Values estimated by a neural network for materials that may not exist (not simulated directly).

Q: What does ML-r²SCAN+rVV10 give for Ni(001)/pseudobrookite-structured Ta3N5(110) (remark: this method failed a lab check)?
A: The W_sep is 2.42 J/m².

Q: What does ML-HSE06 give for Ca2Cu2S3 in Cmmm?
A: The predicted energy band gap is 2.05 eV.

Q: What does ML-r2SCAN give for Cu5Zn3 in Cmmm?
A: The E_f is -0.09 eV atom⁻¹.

Q: What does ML-r²SCAN+D3 give for amorphous Ge12Si88 (remark: a learned potential made the glass)?
A: The predicted Eg excluding tail states is 1.76 eV.